Properties predicted by machine learning for known or invented materials (not first-principles results)

We ran ML-RPBE on CoSc6Te2 (10-10) (P-62m) and found that its DFT-RPBE COOH adsorption energy is -2.50 eV. When the (10-10) surface of ZrScTaGa2Ni (P-62m) is calculated with an ML model of the study of adsorption in HSE06 (starting from r²SCAN's structures), the E_ads of NH3 (HSE06) is -1.32 eV. We ran ML-RPBE on Cu4MgSc3 (111) (P4/mmm) and found that its E_ads(O) from RPBE is -2.52 eV. We ran ML-RPBE on the (100) surface of GeO2 (germanium dioxide) (P42/mnm) and found that its E_ads(O) from RPBE is 3.68 eV. We ran ML-BEEF-vdW, on RPBE's structures on CaHf3O (001) (Cm) and found that its E_ads(H) from BEEF-vdW is -0.95 eV. When Mo3ScB2C2 (001) (Amm2) is calculated with ML-r²SCAN, the DFT-r2SCAN adsorption energy of atomic oxygen is -1.15 eV. When FeCr3Th8N12 (013) (Immm) is calculated with ML-RPBE, the E_ads(H) from RPBE is -0.68 eV. We ran ML-r²SCAN on CuTaSi2 (001) (P4/nmm) and found that its r2SCAN Ead(NH3) is -0.92 eV. When the (010) surface of CaSnO3 (Pnma) is calculated with an ML model of the study of adsorption in HSE06+D4 (starting from r²SCAN's structures), the E_ads(O) from HSE06+D4 is 2.21 eV. When PtRu2Tm2 (201) (P4/mbm) is calculated with an ML model of the study of adsorption in HSE06 (starting from r²SCAN's structures), the H adsorption energy (HSE06) is -1.01 eV. We ran an ML model of the study of adsorption in HSE06 (starting from r²SCAN's structures) on the (112) surface of BiPtS3 (P4/nmm) and found that its E_ads of CH3 (HSE06) is 0.38 eV. We ran ML-r²SCAN on the (010) surface of Ti3MnFe2 (Cmmm) and found that its DFT-r2SCAN adsorption energy of atomic oxygen is -2.80 eV. When GaAuCa2 (110) (P4/mmm) is calculated with ML-r²SCAN, the DFT-r2SCAN adsorption energy of atomic hydrogen is -0.49 eV. We ran ML-RPBE on the (10-10) surface of PtBi (platinum monobismuthide) (P63/mmc) and found that its E_ads(O) from RPBE is 1.95 eV. We ran an ML model of the study of adsorption in HSE06+D4 (starting from r²SCAN's structures) on ZrNbB3 (20-1) (P21/m) and found that its E_ads of OH (HSE06+D4) is -2.03 eV. When Hf2Si3As (001) (P21/m) is calculated with ML-r²SCAN, the DFT-r2SCAN adsorption energy of atomic hydrogen is -0.34 eV.